# Estimates from a network trained on simulations for possibly hypothetical materials (not simulated directly)

According to ML-r2SCAN+rVV10, a neutral Na vacancy in NaGaTeO (space group Cc) (Na-rich) has a defect formation enthalpy ΔHf of 3.20 eV.

According to ML-r2SCAN, the neutral V_O defect in Sr₁₃Ta₁₆O₄₈ (space group P6̄m2) (O-rich limit) has a defect formation enthalpy ΔHf of 6.02 eV.